Properties predicted by machine learning for materials that may not exist (not simulated directly)

ML-r²SCAN with HSE06's shift run on amorphous Zr₀.₅₂Hf₀.₂₈Si₀.₂O₁.₀₄₂N₀.₆₃₉ (remark: a learned potential made the glass; this method failed a lab check) finished: predicted Tauc bandgap Eg = 3.5 eV
ML-r²SCAN with HSE06's shift run on amorphous Sb₃₉As₂₅Te₃₆ (remark: a learned potential made the glass; this method failed a lab check) finished: predicted Tauc bandgap Eg = 0.5 eV
ML-r²SCAN with HSE06's shift run on amorphous 36.1Al₂O₃-34ZrO₂-24.5SiO₂-5.4SnO₂ (mol%) (remark: a learned potential made the glass; this method failed a lab check) finished: predicted Tauc bandgap Eg = 5.4 eV
ML-r²SCAN with HSE06's shift run on amorphous 56.2Ta₂O₅-43.8SrO (mol%) (remark: a learned potential made the glass; this method failed a lab check) finished: predicted Tauc bandgap Eg = 4.9 eV
ML-r²SCAN with HSE06's shift run on amorphous La38S14Se32Te16 (remark: a learned potential made the glass; this method failed a lab check) finished: predicted Tauc bandgap Eg = 2.1 eV
ML-r²SCAN with HSE06's shift run on amorphous Si13Se47Te40 (remark: a learned potential made the glass; this method failed a lab check) finished: predicted Tauc bandgap Eg = 0.9 eV
ML-r²SCAN with HSE06's shift run on amorphous Si₀.₇₆B₀.₂Y₀.₀₄O₀.₅₁₃N₀.₉₁₂ (remark: a learned potential made the glass; this method failed a lab check) finished: predicted Tauc bandgap Eg = 4.7 eV
ML-r²SCAN with HSE06's shift run on amorphous Al₀.₈₇Ca₀.₀₆Zr₀.₀₄Si₀.₀₃O₁.₀₀₃N₀.₃₃₄ (remark: a learned potential made the glass; this method failed a lab check) finished: predicted Tauc bandgap Eg = 4.6 eV